Estimates from a network trained on simulations for possibly hypothetical materials (not simulated directly):

ML-HSE06+SOC run on Ge/GaAs0.8125P0.1875 heterojunction (substrate: Si(110)) (remark: this method failed a lab check) finished: ΔEv (Ge relative to GaAs0.8125P0.1875) = 0.72 eV
ML-r²SCAN run on Na2Sr4O10 in C2/m finished: electronic contribution to the dielectric constant = 2.90
ML-r²SCAN run on Mn3V3B4 in Amm2, (013) face finished: surface energy = 3.17 J/m²
ML-HSE06 with spin-orbit coupling where it matters, averaged at 300 K, over all directions run on Ca2BiAlTe5 in Cmc21 finished: average hole effective mass (HSE06) = 0.54 mₑ
ML-r²SCAN run on Hf8Mg3Co2Ni in P3m1, neutral Ni vacancy, Ni-rich finished: E_f = 1.98 eV
ML-r²SCAN+rVV10 run on MgMoTeO6 (2L) (remark: this method failed a lab check) finished: interfacial work of separation = 0.513 J/m²
ML-r²SCAN+rVV10 run on NiAl(110)/NaF(001) (rock salt type) stack (remark: this method failed a lab check) finished: ideal work of separation (W_sep) = 0.40 J/m²
ML-r²SCAN run on ZnRbO in Immm, (010) face finished: valence band maximum below the vacuum level = 2.62 eV
ML-r²SCAN+rVV10 run on InTlBr4 in C2/c, (110) face finished: surface energy = 0.17 J/m²
ML-r²SCAN run on ThLa4Sb5 in I4/m finished: Drude plasma frequency = 2.82 eV
ML-r²SCAN run on amorphous 91.3SiO2·8.7Sc2O3 (remark: a learned potential made the glass) finished: predicted bandgap energy with band tails included = 4.58 eV
ML-r²SCAN with HSE06 band edges run on Zr2WO4(NO4)2 in Pbcn, W on Zr's site, in the growth that favours it most (remark: further charges may be stable) finished: E_form (EF at midgap) = 1.84 eV